Estimates, from a fitted model

Lab notebook, p. 12: Co₂₉Pr₃B₁₀Sb₄, ML-estimated C_11 = 291 GPa
It is known that TmNi2Al2C has an ML-estimated elastic constant C11 of 273 GPa.
The ML-estimated elastic constant c11 of Sr3Al2(SeO4)3 is roughly 142 gigapascals.
Al₂.₂₁Pt₁.₇₉ -> ML-estimated second-order elastic constant C11: 293 GPa
Near room temperature, the ML-estimated C11 of K3LiCr2O8 is 53 GPa.
As a reference point, CoW (space group Pm3̄m, no. 221) has an ML-estimated elastic constant C11 of 585 GPa.